Estimates for ideal, clean interfaces

formula & functional & work of separation [J m⁻²] \\
\hline
hexagonal Pt$_{2}$Si$_{3}$(0001)/fcc Ni(110) interface & estimated r2SCAN+rVV10 & 4.43 \\